formula; symmetry; system; functional; remark; result
LiSr₃TaO₆; No. 167; at 300 K; ML-r2SCAN; -; heat-capacity-weighted anharmonic phonon linewidth as a percentage of frequency 6.73
ZrPd₃In₂; No. 65; -; ML-r2SCAN; -; solar absorptance at zero transmittance 44.4 %
PaGeTe; No. 146; -; ML-r2SCAN+rVV10; -; small-sphere absorption in water over the 400–700 nm range 9.02 μm²/μm³
PtGa2SiS6; P42/m; at 300 K; ML-r2SCAN+rVV10; -; phonon frequency at which cumulative κ_lat reaches 50% of the total 43.7 1/cm
Fr₃Rb₂B₄Br₁₆Cl; No. 147; -; ML-HSE06; -; predicted direct gap Eg^dir 5.32 eV
Y2HfO5; Cmcm; -; ML-r2SCAN with spin–orbit coupling; -; conduction-band spin splitting Δc 0.0 meV
Ag(111)/SrZnF₄(001) contact; -; -; ML-r2SCAN+rVV10 with HSE06 band edges; this method failed a lab check; p-type Schottky barrier height 5.89 eV
Na₃Li₂FeSi₂O₈; No. 64; -; ML-r2SCAN; -; density of states effective mass for electrons 21.2 m_e